{"compound": "La3CuGeS7", "space_group": "P6_3", "system": "gallium substitutional on germanium (Ga_Ge)", "method": "ML-r2SCAN with HSE06 band edges", "remark": "further charges may be stable", "(0/-) CTL above the VBM [eV]": 0.31}
{"compound": "BaMg3HfN4", "space_group": "Cm", "system": "lanthanum substitutional on barium (La_Ba)", "method": "ML-DD-RSH-CAM", "remark": "further charges may be stable", "(0/-) CTL above the VBM [eV]": 3.70}
{"compound": "AgInTeS", "space_group": "Cc", "system": "chromium substitutional on indium (Cr_In)", "method": "ML-HSE", "remark": "further charges may be stable", "(0/-) CTL above the VBM [eV]": 0.70}
{"compound": "rubidium tantalate", "space_group": "C2/m", "system": "molybdenum substitutional on tantalum (Mo_Ta)", "method": "ML-HSE", "remark": "further charges may be stable", "(0/-) CTL above the VBM [eV]": 4.09}
{"compound": "Li6Ho(BO3)3", "space_group": "P2_1/c", "system": "beryllium substitutional on boron (Be_B)", "method": "ML-r2SCAN with HSE06 band edges", "remark": "further charges may be stable; 4f levels left out", "(0/-) CTL above the VBM [eV]": 1.53}
{"compound": "Cu2Al2Se3S", "space_group": "C2", "system": "nitrogen substitutional on selenium (N_Se)", "method": "ML-HSE", "remark": "further charges may be stable", "(0/-) CTL above the VBM [eV]": 0.36}
{"compound": "Tl3Cu3Zr2S8", "space_group": "P1", "system": "interstitial S", "method": "ML-DD-RSH-CAM", "remark": "further charges may be stable", "(0/-) CTL above the VBM [eV]": 1.64}
{"compound": "SrMgIn2O5", "space_group": "Pnma", "system": "Mg vacancy", "method": "ML-r2SCAN with HSE06 band edges", "remark": "further charges may be stable", "(0/-) CTL above the VBM [eV]": 1.10}
{"compound": "Bi2SnS5", "space_group": "Pbam", "system": "Sb on Sn's site", "method": "ML-HSE", "remark": "further charges may be stable", "(0/-) CTL above the VBM [eV]": 0.90}
{"compound": "Ba3S4I2", "space_group": "C2/c", "system": "tellurium substitutional on iodine (Te_I)", "method": "ML-r2SCAN+rVV10 with HSE06 band edges", "remark": "further charges may be stable", "(0/-) CTL above the VBM [eV]": 0.93}
{"compound": "BaAg2O2", "space_group": "I4_1/amd", "system": "potassium substitutional on barium (K_Ba)", "method": "ML-HSE", "remark": "further charges may be stable", "(0/-) CTL above the VBM [eV]": 0.03}
{"compound": "Li2(OH)I", "space_group": "Pnma", "system": "Pt on Li's site", "method": "ML-r2SCAN with HSE06 band edges", "remark": "further charges may be stable", "(0/-) CTL above the VBM [eV]": 3.50}
{"compound": "TiGeO4", "space_group": "Cmmm", "system": "aluminum substitutional on titanium (Al_Ti)", "method": "ML-r2SCAN with HSE06 band edges", "remark": "further charges may be stable", "(0/-) CTL above the VBM [eV]": 0.47}
{"compound": "YBiO3", "space_group": "Pnma", "system": "Pb on Bi's site", "method": "ML-r2SCAN with HSE06 band edges", "remark": "further charges may be stable", "(0/-) CTL above the VBM [eV]": 0.89}
{"compound": "CoAs2", "space_group": "Pbca", "system": "As vacancy", "method": "ML-r2SCAN with HSE06 band edges", "remark": "further charges may be stable", "(0/-) CTL above the VBM [eV]": 0.28}
{"compound": "Hf7SnO16", "space_group": "P-1", "system": "aluminum substitutional on tin (Al_Sn)", "method": "ML-DD-RSH-CAM", "remark": "further charges may be stable", "(0/-) CTL above the VBM [eV]": 1.97}
{"compound": "zinc diphosphide", "space_group": "P2_1/c", "system": "silicon substitutional on phosphorus (Si_P)", "method": "ML-DD-RSH-CAM", "remark": "further charges may be stable", "(0/-) CTL above the VBM [eV]": 0.92}
{"compound": "cadmium germanium nitride", "space_group": "I-42d", "system": "carbon substitutional on nitrogen (C_N)", "method": "ML-HSE", "remark": "further charges may be stable", "(0/-) CTL above the VBM [eV]": 1.39}
{"compound": "Y4Si3O12", "space_group": "P-1", "system": "C on O's site", "method": "ML-HSE", "remark": "further charges may be stable", "(0/-) CTL above the VBM [eV]": 3.29}
{"compound": "GaAlSb2", "space_group": "P-4m2", "system": "magnesium substitutional on aluminum (Mg_Al)", "method": "ML-HSE", "remark": "further charges may be stable", "(0/-) CTL above the VBM [eV]": 0.02}
{"compound": "CdZnTe2", "space_group": "P3m1", "system": "lithium substitutional on zinc (Li_Zn)", "method": "ML-HSE", "remark": "further charges may be stable", "(0/-) CTL above the VBM [eV]": 0.07}
{"compound": "MgCd2Te3", "space_group": "Cc", "system": "tellurium vacancy (V_Te)", "method": "ML-DD-RSH-CAM", "remark": "further charges may be stable", "(0/-) CTL above the VBM [eV]": 2.28}
{"compound": "GeSi3O8", "space_group": "P3_221", "system": "antimony substitutional on germanium (Sb_Ge)", "method": "ML-r2SCAN with HSE06 band edges", "remark": "further charges may be stable", "(0/-) CTL above the VBM [eV]": 4.29}
{"compound": "CH10AlFN2O6P2", "space_group": "Cmcm", "system": "oxygen antisite on the fluorine site (O_F)", "method": "ML-r2SCAN+rVV10 with HSE06 band edges", "remark": "further charges may be stable", "(0/-) CTL above the VBM [eV]": 2.85}
{"compound": "GaAl26P27", "space_group": "F-43m", "system": "phosphorus vacancy (V_P)", "method": "ML-HSE", "remark": "further charges may be stable", "(0/-) CTL above the VBM [eV]": 1.88}
{"compound": "IrP2", "space_group": "P21/c", "system": "Si on P's site", "method": "ML-DD-RSH-CAM", "remark": "further charges may be stable", "(0/-) CTL above the VBM [eV]": 0.00}
{"compound": "magnesium ditelluride", "space_group": "Pa-3", "system": "nitrogen substitutional on tellurium (N_Te)", "method": "ML-r2SCAN+rVV10 with HSE06 band edges", "remark": "further charges may be stable", "(0/-) CTL above the VBM [eV]": 0.05}
{"compound": "ScGa3N4", "space_group": "Cm", "system": "Ni on Ga's site", "method": "ML-HSE", "remark": "further charges may be stable", "(0/-) CTL above the VBM [eV]": 1.63}
{"compound": "CsAs5S8", "space_group": "Cm", "system": "hydrogen at an interstitial site (H_i)", "method": "ML-HSE", "remark": "further charges may be stable", "(0/-) CTL above the VBM [eV]": 1.48}
{"compound": "Ga2TeS2", "space_group": "Cc", "system": "nitrogen substitutional on tellurium (N_Te)", "method": "ML-HSE", "remark": "further charges may be stable", "(0/-) CTL above the VBM [eV]": 0.23}
{"compound": "zinc sulfide", "space_group": "Fm-3m", "system": "lithium substitutional on zinc (Li_Zn)", "method": "ML-r2SCAN+rVV10 with HSE06 band edges", "remark": "further charges may be stable", "(0/-) CTL above the VBM [eV]": 0.00}
{"compound": "Ca2Cu2Te3", "space_group": "Pnma", "system": "native tellurium interstitial (Te_i)", "method": "ML-r2SCAN+rVV10 with HSE06 band edges", "remark": "further charges may be stable", "(0/-) CTL above the VBM [eV]": 0.99}